Output of a DFT surrogate for real and hypothetical materials (not simulated directly)

monolayer ZrS2 on TiN(100) / ML-r²SCAN+rVV10 with HSE06 band edges (remark: this method failed a lab check) / electron barrier: 0.28 eV